# Predictions of a model fitted to DFT for known or invented materials

| formula | symmetry | theory | energy of formation [eV per atom] |
|---|---|---|---|
| Tl2Cu2ZrTiTe6 | C2/m | ML-r2SCAN | -0.6 |
| SrCdAsF | P4/nmm | ML-r2SCAN+rVV10 | -2.1 |